A fitted model's guesses for possibly hypothetical materials (not first-principles results):

ML-r²SCAN run on orthorhombic Y₅HfIn₆ in Immm, (001) face finished: work function = 3.6 eV
ML-r²SCAN run on orthorhombic La₂MgRhAl₃Si₂ in Amm2, (010) face finished: work function = 3.1 eV